Neural-network predictions for materials that may not exist (not simulated directly):

[ML-r2SCAN] monoclinic Nb2Mg3CaN6 (space group P2/c), (30-1) slab: ionization energy = 4.08 eV
[ML-r2SCAN+rVV10 with HSE06 band edges] hexagonal La(0001)/InF3(0001) Schottky contact (remark: this method failed a lab check): electron barrier = -0.07 eV